In place of calculations or measurements, all entries below give a machine-learned model's estimate of what the named method would yield. Some random noise has been added.

This section concerns a film of iridium(111) on sodium oxide (111) with an amount of fluorine equivalent to 2/3 ML at the interface (remark: not checked against measurements), whose work of adhesion (energy per area to part the interface into relaxed surfaces, leaving the impurity where the energy is lower) in estimated r²SCAN is 1.3 J/m2.
Estimated r2SCAN+rVV10 relaxed separation work (lower of the values for leaving the impurity on the film or on the substrate) for antimony(0001) in contact with lanthanum oxyorthosilicate (100) across an interface containing 6.7 fluorine atoms per square nanometre (remark: this method failed a lab check: a work of adhesion's change between two substrates): 1.0 J/m2.
In estimated r²SCAN, the relaxed interfacial work of separation associated with an interface holding nitrogen at 0.14 monolayer coverage between palladium(111) and strontium stannate (001) (remark: not checked against measurements) is 1.00 J/m2.
For reference, the estimated r2SCAN+rVV10 impurity-modified work of separation for a layer of gold(111) on a substrate of titanium nitride (110) with 9.9e14 chlorine atoms per square centimetre sandwiched between them (remark: this method has passed no lab check, and failed one on pairs that react) is 0.81 J/m2.
The relaxed work of separation (impurity left on the energetically preferred surface) obtained with estimated r2SCAN+rVV10 for the copper(111)/Zr-terminated zirconium diboride (0001) interface with an amount of fluorine equivalent to 0.42 ML (remark: this method has passed no lab check, and failed one on pairs that react) is 0.9 J/m2.
For corundum-structured alumina(0001) coated with aluminum(001), with carbon at a coverage of 3/4 ML at the boundary (remark: this method failed a lab check: a work of adhesion's change between two substrates), the interfacial work of separation expected from estimated r2SCAN+rVV10 is about 0.6 J/m2.
Checked the estimated r²SCAN relaxed adhesion energy (work per area to split the interface, minimized over which surface keeps the impurity) for an interface holding 1.3e15 atoms/cm² of chlorine between niobium(110) and lithium fluoride (110) (remark: not checked against measurements) and got about 0.0 J/m2.
For reference, the estimated r²SCAN interfacial work of separation for the sodium(110)/C54-structured titanium disilicide (001) interface with 10.2 atoms/nm² of nitrogen (remark: not checked against measurements) is 0.9 J/m2.
In estimated r²SCAN, the relaxed film-substrate work of separation associated with copper(111)/vanadium pentoxide (001) with 9.8 aluminum atoms per square nanometre between film and substrate (remark: not checked against measurements) is 1.9 J/m2.
Using estimated r²SCAN, we find that the work of separation (relaxed separated slabs minus the joined interface, per unit area, with the impurity on its preferred side) for the bismuth(0001)/W-terminated ditungsten boride (001) boundary decorated with oxygen at an areal density of 8.9 nm^-2 (remark: not checked against measurements) is about 0.4 J/m2.
Within estimated r2SCAN+rVV10, the relaxed film-substrate work of separation for scandium(0001) on magnesium aluminate (001) with hydrogen at 1.50 monolayer coverage where the two meet (remark: this method failed a lab check: a work of adhesion's change between two substrates) comes to 1.3 J/m2.
For potassium chloride (001) covered first with 7.7e14 atoms/cm² of zirconium and then with tin(100) (remark: this method failed a lab check: a work of adhesion's change between two substrates), we find the estimated r2SCAN+rVV10 impurity-modified work of separation to be 0.4 J/m2.
Modelling the silver(111)/corundum-structured alumina(0001) interface with boron impurities at 5.8e14 cm⁻² (remark: not checked against measurements) with estimated r²SCAN, one finds that the relaxed work of separation (impurity left on the energetically preferred surface) is about 0.8 J/m2.
With the estimated r²SCAN functional, the work of separation for Ti-terminated pentatitanium trisilicide (10-11) covered first with 5.7e14 atoms/cm² of carbon and then with zinc(0001) (remark: not checked against measurements) works out to 1.8 J/m2.
Note that the estimated r2SCAN+rVV10 relaxed work of separation (cost per unit area of detaching the film, with the impurity on the more favourable face) for the niobium(110)/baddeleyite-structured hafnium oxide (-111) junction incorporating chromium impurities at 5.7e14 cm⁻² (remark: this method failed a lab check: a work of adhesion's change between two substrates) is 2.00 J/m2.
